| formula | space group | functional | ρ(300 K) [μΩ-cm] |
|---|---|---|---|
| ZrSc3Al6Cu3 | I4/mmm | ML-DFT-r2SCAN | 28.8 |
| Sn4As3 | R-3m | ML-DFT-r2SCAN | 22.6 |
| monoclinic Ni₆Pt₂Ge | #12 | ML-DFT-PBEsol | 11.5 |
| cubic NbRu₃ | #225 | ML-DFT-PBEsol | 13.2 |
| tetragonal MnCoGa₂ | #123 | ML-DFT-PBEsol | 10.9 |
| rhombohedral Zr₂Ti₂C₃ | #166 | ML-DFT-r2SCAN | 21.4 |
| cubic Sc₈N₇ | #225 | ML-DFT-PBEsol | 17.8 |
| monoclinic Zn₂InBi₅ | #8 | ML-PBEsol + SOC | 62 |